Estimates from a network trained on simulations

[ML-r2SCAN+rVV10] orthorhombic lanthanum tantalum oxide (La3TaO7) (Cmcm): mean electron effective mass = 1.94 electron masses
[ML-r2SCAN+rVV10] orthorhombic strontium cadmium phosphide (Sr2CdP2) (Cmc2_1): mean electron effective mass = 0.231 electron masses